Surrogate-model predictions

When the Ti_Al–Nb_Al complex in alpha-Al2O3 (space group R-3c) is calculated with ML-estimated DFT-HSE06 (remark: shallow levels aren't counted), the trap level Et − Ev (-3/-2) is 8 eV.